# A fitted model's guesses (not simulated directly)

When monolayer ZrNCl on 1T-TaSe2 is calculated with ML-r²SCAN+rVV10 with HSE06 band edges (remark: this method failed a lab check), the φ$_{Bn}$ is 0.4 eV. When the ML BiOI/Tl(10$\bar{1}$0) interface is calculated with ML-r²SCAN+rVV10 with HSE06 band edges (remark: this method failed a lab check), the φ$_{Bn}$ is -0.5 eV. We ran ML-r²SCAN+rVV10 with HSE06 band edges on the ML PdS$_2$/Td-MoTe$_2$ interface (remark: this method failed a lab check) and found that its φ$_{Bn}$ is 0.8 eV. We ran ML-r²SCAN+rVV10 with HSE06 band edges on the ML MoS$_2$/NbS$_2$ interface (remark: this method failed a lab check) and found that its φ$_{Bn}$ is 1.7 eV. We ran ML-r²SCAN+rVV10 with HSE06 band edges on the ML SnSe$_2$/Sn(101) interface (remark: this method failed a lab check) and found that its φ$_{Bn}$ is 0.0 eV. When monolayer TiS3 on TaS2 is calculated with ML-r²SCAN+rVV10 with HSE06 band edges (remark: this method failed a lab check), the φ$_{Bn}$ is 0.9 eV. We ran ML-r²SCAN+rVV10 with HSE06 band edges on the ML h-BN/TiN(110) interface (remark: this method failed a lab check) and found that its φ$_{Bn}$ is 1.4 eV. We ran ML-r²SCAN+rVV10 with HSE06 band edges on monolayer HfSe2 on Ir(110) (remark: this method failed a lab check) and found that its φ$_{Bn}$ is 0.4 eV. We ran ML-r²SCAN+rVV10 with HSE06 band edges on the ML MoSSe (S side down)/V(110) interface (remark: this method failed a lab check) and found that its φ$_{Bn}$ is 0.8 eV. We ran ML-r²SCAN+rVV10 with HSE06 band edges on monolayer Sb2Te3 on Fe(100) (remark: this method failed a lab check) and found that its φ$_{Bn}$ is -0.2 eV. When the ML phosphorene/CoSi$_2$(111) interface is calculated with ML-r²SCAN+rVV10 with HSE06 band edges (remark: this method failed a lab check), the φ$_{Bn}$ is 0.6 eV. When the ML ZrNCl/Rh(111) interface is calculated with ML-r²SCAN+rVV10 with HSE06 band edges (remark: this method failed a lab check), the φ$_{Bn}$ is 0.3 eV.